formula; space group; case; theory; remark; result
Hg7BeTe8; F-43m; Y on Hg's site; ML-DD-RSH-CAM; further charges may be stable; (+/0) CTL above the VBM 0.60 eV
bilayer Nb2PtS6; -; -; ML-r2SCAN+rVV10; this method failed a lab check; work of separation W_sep 0.352 J m-2